Surrogate-model predictions

[ML-predicted r2SCAN+rVV10] film of Au (111) on ZnTiO3 (10−14) (remark: this method failed a lab check: a work of adhesion's change between two substrates): work of separation = 0.7 J/m²
[ML-predicted r2SCAN+rVV10] cubic Fe (100)/rhombohedral Ge4As2Te7 (0001) stack (remark: this method failed a lab check: work of separation): work of separation = 2 J/m²
[ML-predicted r2SCAN+rVV10] hexagonal AlB2 (10-12)/δ-NbN (100) stack: work of separation = 2.5 J/m²
[ML-predicted r2SCAN+rVV10] hexagonal PdTe (0001)/tetragonal LiOH (001) stack (remark: this method failed a lab check: work of separation): work of separation = 0.2 J/m²
[ML-predicted r2SCAN+rVV10] cubic ScPd3 (111)/cubic Li2S (110) stack (remark: this method failed a lab check: work of separation): work of separation = 1.2 J/m²
[ML-predicted r2SCAN+rVV10] L10 NbIr (101)/rhombohedral GeTe (11-20) stack (remark: this method failed a lab check: work of separation): work of separation = 2.1 J/m²
[ML-predicted r2SCAN+rVV10] Fm-3m TaC(100) on Fm-3m Na2S(111) (remark: this method failed a lab check: work of separation): work of separation = 0.4 J/m²
[ML-predicted r2SCAN+rVV10] cubic SrTiO3 (110)/cubic K2PtCl6 (110) stack: work of separation = 0.4 J/m²